Approximate values: calculated results with some random noise added.

Entry for the complex formed by Si-site Ga and Si-site C in quartz (SiO2) (P3_221) (remark: some electrons of C_Si(-2) may be the host's own; the host may rearrange around C_Si(-2)): approximate HSE06 pair binding energy (isolated defects minus complex) for Fermi level at the conduction band minimum = about 0.1 eV.
Applied to the WTeSe/PtS2 vdW heterojunction, approximate r2SCAN+rVV10 with HSE06 band edges gives the conduction band discontinuity ΔEc (positive if higher in WTeSe) as about 0.82 eV.
For reference, the approximate r2SCAN W_sep (unrelaxed) for crystalline Mo3TaN4 on amorphous HfO2 with 2 O/nm² between them (remark: a learned potential made the glass) is 3.6 J m⁻².
We consider the complex formed by Ga-site Zn and As-site O in zinc blende GaAs (F-43m) (remark: the host may rearrange around O_As(-1)), for which the approximate HSE06 pair binding energy (isolated defects minus complex) for Fermi level at the conduction band minimum is about 0.1 eV.
With the approximate r2SCAN+rVV10 with HSE06 band edges functional, the valence band discontinuity ΔEv (positive if higher in SnS) for TiNBr on SnS (remark: unreliable, as it has next to no gap; this method failed a lab check: barrier for holes) works out to about 0.8 eV.
Based on approximate HSE06+SOC, the conduction band discontinuity ΔEc (positive if higher in MgS) for the interface of HgxZn1−xS (x = 0.5625) with MgS on ZnS0.0625Se0.9375(001) is estimated at about 1.7 eV.
For a system consisting of the W(110)–InSe monolayer interface (remark: the sheet didn't stay whole; this method failed a lab check: a barrier's change between two contacts, against spectra), the approximate r2SCAN+rVV10 with HSE06 band edges barrier height ΦBn is about 0.61 eV.
